Within ML-r2SCAN+rVV10, the (011) surface of CaB2O(OH)6·2H2O [P-1] (from the bulk band edges) is found to have an E_vac − E_VBM of 6.53 eV. Within ML-HSE06, a (010)-oriented surface of monoclinic CsCa5Cl11 [C2/m] (from the bulk band edges) is found to have an E_vac − E_VBM of 8.08 eV. A (221)-oriented surface of orthorhombic PtHfGe2O8 [Cmmm] (from the bulk band edges) was studied in ML-r2SCAN+U, where its E_vac − E_VBM equals 7.17 eV. A (110)-oriented surface of monoclinic BiCuGe2S6 [C2/c] (from the bulk band edges) was studied in ML-r2SCAN+rVV10, where its E_vac − E_VBM equals 5.67 eV. A (100)-oriented surface of triclinic Ca3ZnO4 [P-1] (from the bulk band edges) was studied in ML-r2SCAN+U, where its E_vac − E_VBM equals 4.65 eV. Within ML-HSE06, a (110)-oriented surface of monoclinic Cu2Hf3O8 [C2/m] (from the bulk band edges) is found to have an E_vac − E_VBM of 7.63 eV. Within ML-HSE06, a (001)-oriented surface of tetragonal ZnGa2SiAs4 [I-42m] (from the bulk band edges) is found to have an E_vac − E_VBM of 5.07 eV. Within ML-HSE06, the (010) surface of Sb2O3 [P21/c] (from the bulk band edges) is found to have an E_vac − E_VBM of 5.89 eV. Within ML-HSE06, a (01-12)-oriented surface of rhombohedral SrWF6 [R-3] (from the bulk band edges) is found to have an E_vac − E_VBM of 6.26 eV. Within ML-HSE06, the (010) surface of NH4AsSe2 [Cmm2] (from the bulk band edges) is found to have an E_vac − E_VBM of 4.92 eV. Within ML-HSE06, a (01-12)-oriented surface of rhombohedral YbNaO2 [R-3m] (from the bulk band edges) is found to have an E_vac − E_VBM of 5.32 eV. A (101)-oriented surface of tetragonal BaS [P42/mmc] (from the bulk band edges) was studied in ML-HSE06, where its E_vac − E_VBM equals 4.71 eV. A (100)-oriented surface of monoclinic Bi8GeSi7O28 [Cm] (from the bulk band edges) was studied in ML-r²SCAN, where its E_vac − E_VBM equals 6.48 eV. Within ML-r2SCAN+U, a (001)-oriented surface of orthorhombic Ba3Sr3Ta2Co2O14 [Pmmn] (from the bulk band edges) is found to have an E_vac − E_VBM of 3.99 eV. Within ML-HSE06, a (10-1)-oriented surface of monoclinic K3Sr4PaIr2O14 [Pc] (from the bulk band edges) is found to have an E_vac − E_VBM of 4.97 eV. Within ML-HSE06, a (100)-oriented surface of orthorhombic BiBaSe2 [Pnma] (from the bulk band edges) is found to have an E_vac − E_VBM of 5.21 eV. A (110)-oriented surface of tetragonal LiNiScF6 [P42nm] (from the bulk band edges) was studied in ML-r2SCAN+U, where its E_vac − E_VBM equals 8.95 eV. Within ML-r2SCAN+U, a (10-14)-oriented surface of rhombohedral SrFe2O(BO3)2 [R32] (from the bulk band edges) is found to have an E_vac − E_VBM of 6.91 eV. The (001) surface of Ta12WO33 [C2] (from the bulk band edges) was studied in ML-r²SCAN, where its E_vac − E_VBM equals 8.00 eV. Within ML-HSE06, a (100)-oriented surface of monoclinic Ra(BF4)2 [C2/m] (from the bulk band edges) is found to have an E_vac − E_VBM of 11.22 eV. A (10-1)-oriented surface of monoclinic La2YCo3O9 [P21] (from the bulk band edges) was studied in ML-HSE06, where its E_vac − E_VBM equals 6.35 eV. A (10-1)-oriented surface of double perovskite Sr2YSbO6 (from the bulk band edges) was studied in ML-HSE06, where its E_vac − E_VBM equals 7.08 eV. Within ML-HSE06, the (210) surface of DyScS3 [Pnma] (from the bulk band edges) (remark: 4f levels left out) is found to have an E_vac − E_VBM of 6.43 eV. Within ML-HSE06, a (110)-oriented surface of cubic CdS [F-43m] (from the bulk band edges) is found to have an E_vac − E_VBM of 6.66 eV.